Estimates for ideal, clean interfaces

Crystal, Method, Remark, Result
LaRu2(100) on Ni3Sn4(001), ML-predicted r2SCAN+rVV10, -, work of interfacial separation 2.7 J m⁻²
HoTl(110) on triclinic HfZrO4(001) [baddeleyite (001)], ML-predicted r2SCAN+rVV10, this method failed a lab check: work of separation, work of interfacial separation 1.9 J m⁻²
Fd-3m Bi2Ir2O7(100) on I4/mmm TiGa3(001), ML-predicted r2SCAN+rVV10, -, work of interfacial separation 2.9 J m⁻²
Mn2Au(001) on Pd3Te2(110), ML-predicted r2SCAN+rVV10, -, work of interfacial separation 2.8 J m⁻²
Fm-3m Al(110) on R-3m RbErO2(0001), ML-predicted r2SCAN+rVV10, this method failed a lab check: work of separation, work of interfacial separation 0.3 J m⁻²
YSi(001) on Zr(10-10), ML-predicted r2SCAN+rVV10, -, work of interfacial separation 2.9 J m⁻²
PbTi3O7(001) on RbTmO2(10-14), ML-predicted r2SCAN+rVV10, -, work of interfacial separation 1.6 J m⁻²
Rh(111)/corundum-structured Ga2O3(11−20) interface, ML-predicted r2SCAN+rVV10, this method failed a lab check: a work of adhesion's change between two substrates, work of separation (WoS) 1.7 J m⁻²
AlTi4N3(0001) on YB12(111), ML-predicted r2SCAN+rVV10, -, work of interfacial separation 8.3 J m⁻²
Fm-3m Cu(110) on Fm-3m NaCl(110), ML-predicted r2SCAN+rVV10, this method failed a lab check: work of separation, work of interfacial separation 0.6 J m⁻²
Rh(110) on Ba2ZnN2(101), ML-predicted r2SCAN+rVV10, this method failed a lab check: work of separation, work of interfacial separation 2 J m⁻²
LiTl(110) on rhombohedral Al2O3(0001), ML-predicted r2SCAN+rVV10, this method failed a lab check: work of separation, work of interfacial separation 1.6 J m⁻²
K(110)/BeAl2O4(100) interface, ML-predicted r2SCAN+rVV10, this method failed a lab check: a work of adhesion's change between two substrates, work of separation (WoS) 1 J m⁻²
hexagonal CdSe(11-20) on RbTmO2(10-14), ML-predicted r2SCAN+rVV10, -, work of interfacial separation 0.6 J m⁻²
Ta2Si(211) on hexagonal Co(10-11), ML-predicted r2SCAN+rVV10, -, work of interfacial separation 4.6 J m⁻²
Mg(10-10) on Ti8C5(0001), ML-predicted r2SCAN+rVV10, -, work of interfacial separation 3 J m⁻²